Surrogate-model predictions for known or invented materials (not calculations)

compound, space group, theory, plasma frequency [eV]
intermetallic KPd₂In₃, Cmcm, ML-r2SCAN, 3.75